- Fr6Sr4Te6Se (space group No. 4): ML-r2SCAN and r2SCAN+rVV10 static dielectric constant κ 8.9
- K5CaPaCdS7 (space group Cc): ML-r2SCAN and r2SCAN+rVV10 static dielectric constant κ 9.5